Surrogate-model predictions

1. Pm-3m TiRu(100) on I-42d CdSnAs2(100): ML-r2SCAN+rVV10 (remark: this method failed a lab check: work of separation) work of interfacial separation 2.8 J/m²
2. Zr₂Si(001) on top of SiO₂(001) [I4̄2d]: ML-r2SCAN+rVV10 (remark: this method failed a lab check: work of separation) work of interfacial separation 3 J/m²
3. Fm-3m TiN(100) on Pnma IrSi(101): ML-r2SCAN+rVV10 work of interfacial separation 1.9 J/m²
4. ScPt(111) on top of LuMg(111): ML-r2SCAN+rVV10 work of interfacial separation 3.5 J/m²
5. Mo₅Si₃(101) on top of ScRh₃(111): ML-r2SCAN+rVV10 work of interfacial separation 4.6 J/m²
6. I41md TaAs(001) on P63/mcm Y5Ge3(10-10): ML-r2SCAN+rVV10 work of interfacial separation 3.3 J/m²
7. NiB(010) on top of Ho(101̄0): ML-r2SCAN+rVV10 work of interfacial separation 3.4 J/m²
8. Ca(001) deposited on ZrO₂(101) (tetragonal zirconia structure): ML-r2SCAN+rVV10 (remark: this method failed a lab check: a work of adhesion's change between two substrates) work of separation (WoS) 1.2 J/m²